Estimated by a model fitted to DFT

SnO (space group P4/nmm), interstitial zirconium diffusion, tetragonal, +4 charge state by ML-estimated r²SCAN → migration barrier 1.28 eV
monoclinic Ga₂O₃, hafnium–hafnium complex (Hf_Ga–Hf_Ga) by estimated HSE06 → pair binding energy for (Hf_Ga-Hf_Ga)²⁺ from Hf_Ga⁺ + Hf_Ga⁺ (energy released on pairing) -0.32 eV
baddeleyite (ZrO₂), tantalum–tellurium complex (Ta_Zr–Te_O) by ML-estimated HSE06 → pair binding energy for (Ta_Zr-Te_O)⁺ from Ta_Zr⁺ + Te_O⁰ (energy released on pairing) 0.29 eV
MgO, arsenic–titanium complex (As_O–Ti_Mg) by ML-estimated HSE06 (remark: shallow levels aren't counted) → transition level (5+/4+) above Ev 0.42 eV
ordered Hf₀.₅Zr₀.₅O₂ (space group Pc), magnesium–copper complex (Mg_Hf–Cuᵢ), alloy in an ordered configuration by estimated HSE06 (remark: shallow levels aren't counted) → donor level (+/0) above Ev 0.99 eV
monoclinic HfO₂ (space group P2₁/c), phosphorus–tin complex (P_Hf–Sn_Hf) by ML-predicted HSE06 (remark: shallow levels aren't counted) → transition level (+/-) above Ev 4.03 eV
zinc-blende SiGe (space group F-43m), Pt on Si's site next to Ru on Si's site, an ordered alloy by ML-HSE06 → pair binding energy for (Pt_Si-Ru_Si)²⁻ from Pt_Si⁻ + Ru_Si⁻ (energy released on pairing) 0.29 eV
4H-SiC, fluorine substitutional on carbon paired with a vanadium substitutional on carbon by ML-estimated HSE06 → pair binding energy for neutral pair from neutral constituents (energy released on pairing) 1.9 eV
rhombohedral perovskite LaAlO₃, indium–strontium complex (In_Al–Sr_Al) by ML-estimated HSE06 → pair binding energy for neutral pair from neutral constituents (energy released on pairing) 0 eV
alpha-Al₂O₃ (space group R-3c), iron–cobalt complex (Fe_Al–Coᵢ) by ML-HSE06 → pair binding energy for EF at the VBM (energy released on pairing) -1.62 eV
wurtzite ZnO (space group P63mc), P on O's site next to a vacancy of Zn by estimated HSE06 → pair binding energy for (P_O-V_Zn)²⁺ from P_O⁺ + V_Zn⁺ (energy released on pairing) 5.2 eV
Si, vacancy-mediated vanadium diffusion on the silicon sublattice, +1 charge state by ML-predicted r²SCAN → migration barrier 1.51 eV
AlN, oxygen–yttrium complex (O_N–Y_Al) by estimated HSE06 → pair binding energy for (O_N-Y_Al)⁰ from O_N⁰ + Y_Al⁰ (energy released on pairing) 0.92 eV
bixbyite In2O3 (space group Ia-3), Ga on O's site next to Se on O's site by ML-estimated HSE06 → pair binding energy for neutral pair from neutral constituents (energy released on pairing) 0.95 eV
InGaZnO₄ (space group P2/m), niobium–potassium complex (Nb_Zn–Kᵢ), alloy in an ordered configuration by surrogate HSE06 → pair binding energy for neutral pair from neutral constituents (energy released on pairing) -0.26 eV
TiN (space group Fm-3m), Te migration by the vacancy mechanism, rock-salt, on Ti's site, paired with a vacancy of Ti by surrogate r²SCAN → migration barrier 4.23 eV